formula & symmetry & case & method & ionization potential [eV] \\
\hline
Bi$_3$FeAlS$_7$(11-20) surface & P6$_3$, #173 & from the bulk band edges & ML-r2SCAN meta-GGA & 4.63 \\
Ba$_2$CO$_4$(101) surface & Pnma, #62 & from the bulk band edges & ML-r2SCAN meta-GGA & 4.99 \\
ZrSi$_2$O$_6$(100) surface & C2/c, #15 & from the bulk band edges & ML-r2SCAN meta-GGA & 8.61 \\
Li4TlAs3PbO12 & P-1 & (114) surface, from the bulk band edges & ML-HSE06 hybrid DFT & 7.37 \\
Ag2Mo2O7 & P-1 & (10-1) surface, from the bulk band edges & ML-r2SCAN meta-GGA & 6.60 \\
Sr4Sb2O & I4/mmm & (103) surface, from the bulk band edges & ML-HSE06 hybrid DFT & 2.21 \\
Cr$_2$O(AsO$_4$)$_2$(0001) surface & P6$_3$22, #182 & from the bulk band edges & ML-r2SCAN meta-GGA & 7.96 \\
Sr$_3$(VO$_4$)$_2$(10-11) surface & R-3m, #166 & from the bulk band edges & ML-HSE06 hybrid DFT & 5.81 \\
GaTi3O8 & P-1 & (010) surface, from the bulk band edges & ML-r²SCAN+U & 7.16 \\
Ca$_2$ZrSnN$_4$(11-3) surface & P2/m, #10 & from the bulk band edges & ML-r2SCAN meta-GGA & 3.76 \\
Rb$_2$GeTeS$_2$(001) surface & C2/m, #12 & from the bulk band edges & ML-HSE06 hybrid DFT & 4.95 \\
BiGaTe(010) surface & Cm, #8 & from the bulk band edges & ML-HSE06 hybrid DFT & 5.12 \\
La$_2$Zr$_2$O$_7$(221) surface & Cmc2$_1$, #36 & from the bulk band edges & ML-r2SCAN meta-GGA & 5.97 \\
MoTiRuO$_6$(110) surface & P4$_2$nm, #102 & from the bulk band edges & ML-r²SCAN+U & 5.90 \\
olivine Fe$_2$SiS$_4$(100) surface & - & from the bulk band edges & ML-r²SCAN+U & 5.72 \\
SrV(PO$_4$)$_2$(001) surface & C2/m, #12 & from the bulk band edges & ML-HSE06 hybrid DFT & 5.18 \\
MgTiN$_2$(101) surface & P4/nmm, #129 & from the bulk band edges & ML-HSE06 hybrid DFT & 4.75 \\
Be$_2$PN$_3$(110) surface & Cmc2$_1$, #36 & from the bulk band edges & ML-HSE06 hybrid DFT & 7.66 \\
Na3CeBr6 & C2 & (100) surface, from the bulk band edges & ML-r²SCAN+U+rVV10 & 5.96 \\
BaTeO$_3$(10-10) surface & P6$_3$mc, #186 & from the bulk band edges & ML-HSE06 hybrid DFT & 5.75 \\
Ca3P14 & P21/c & (001) surface, from the bulk band edges & ML-r2SCAN meta-GGA & 5.19 \\
Ba$_3$Mn$_2$V$_4$O$_{14}$F$_2$(001) surface & C2/m, #12 & from the bulk band edges & ML-r²SCAN+U & 5.43 \\
Sn$_2$GeO$_6$(100) surface & P4$_2$/mnm, #136 & from the bulk band edges & ML-HSE06 hybrid DFT & 9.36 \\
Sn$_2$As$_2$O$_7$(110) surface & C2/m, #12 & from the bulk band edges & ML-HSE06 hybrid DFT & 6.52 \\